interface between crystalline MoAlN₂ and a-ZrO₂ by ML-r2SCAN (remark: a learned potential made the glass) => W_sep (unrelaxed) 2.81 J/m²
ReB₂ deposited on Cd₂SeTe (001) by ML-r2SCAN with HSE06 band edges (remark: this method failed a lab check) => n-type Schottky barrier -0.04 eV
La2Ta2Cr2Fe9F9 (R-3m) by ML-r2SCAN => resistivity ρ at 300 K 125 μΩ cm
BNiZr(213̄0) (P6₃/mmc) by ML-r2SCAN => work function φ 3.89 eV
Hg0.5Mg0.5Te/Zn0.1875Mg0.8125Te on CdTe(001) by ML-HSE06 + spin-orbit coupling (remark: this method failed a lab check) => band offset VBM(Hg₀.₅Mg₀.₅Te) − VBM(Zn₀.₁₈₇₅Mg₀.₈₁₂₅Te) 0.44 eV
amorphous Ag22Ge7Te52S19 by ML-r2SCAN+rVV10 (remark: a learned potential made the glass) => elastic modulus 29.3 GPa
1L-MoS₂–a-Hf₀.₆Si₀.₄O₂ interface by ML-r2SCAN with hybrid band edges (remark: a learned potential made the glass; this method failed a lab check) => electron barrier height 2.45 eV
Ir₂Ru₄Tb(110) (Pnnm) by ML-r2SCAN => E_ads of COOH (r2SCAN) -2.23 eV
AuIn₂ deposited on AlGaN₂ (0001) by ML-r2SCAN with HSE06 band edges (remark: this method failed a lab check) => n-type Schottky barrier 1.41 eV
CeNi3 (Pm-3m), (111) surface by ML-RPBE => nitrogen adsorption energy calculated with the RPBE functional -0.57 eV
CuHfSr (Pnma) by ML-r2SCAN, from the Fermi surface => direction-averaged plasma frequency 2.25 eV
Li₃O₈PtSc₃ (R3̄m) by ML-r2SCAN, quasi-harmonic to first order => r2SCAN-calculated average linear thermal expansivity at T = 300 K 16.1 ×10⁻⁶ K⁻¹